At the ML-DFT-r2SCAN level, the (105) surface of LaZrPd6 in P4/mmm shows a DFT-r2SCAN adsorption energy of atomic sulfur of -2.3 eV.